Task: estimate the ML-HSE result for ordered Ga0.75Al1.25S3 (space group R3).
Answer: V/N 20.0 Å³ per atom

Q: What does ML-r²SCAN give for Ca2Co3Fe2B4 (space group Fmmm)?
A: The real part of the dielectric constant at a wavelength of 633 nm is 1.1.

Task: estimate the ML-r²SCAN+U result for MgCo2O4 (space group Fd-3m).
Answer: ε_0 − ε_∞ 3.18

Q: What does ML-r²SCAN give for BaRhPdP2 (space group I-4m2)?
A: The elastic stiffness C66 is 22.5 GPa.

Task: estimate the ML-r²SCAN+U result for NiNb3C6 (space group Cmmm).
Answer: transverse wave speed c_T 4.78 km/s

Task: estimate the ML-r²SCAN result for Zr2Cr3Co (space group R-3m).
Answer: colour parameter L* 81.0

Task: estimate the ML-r²SCAN result for Ba3Hf2Zr4N9 (space group P-6m2).
Answer: Drude plasma energy (maximum over directions) 3.46 eV

Task: estimate the ML-r²SCAN+U result for SrNi3(CO3)4 (space group Pm).
Answer: hydrostatic pressure coefficient of the energy gap 24 meV/GPa

Q: What does ML-r²SCAN give for Zr2CrAl3 (space group P63/mmc)?
A: The real part of the dielectric constant at a wavelength of 633 nm is 2.9.

Task: estimate the ML-r²SCAN result for Mn7IrO16 (space group Immm).
Answer: vibrational zero-point energy 79 meV/atom

Q: What does ML-r²SCAN give for AcYRh4 (space group Cmmm)?
A: The net magnetization is 0.000 μB per atom.

Task: estimate the ML-r²SCAN result for Mg3Al3B8RuRh12 (space group P-6m2).
Answer: magnetic polarization J 0.018 T